{"formula": "solid solution of magnesium in copper at a temperature of 700 K", "xc": "ML-r2SCAN", "free energy of grain boundary segregation [eV]": -0.45}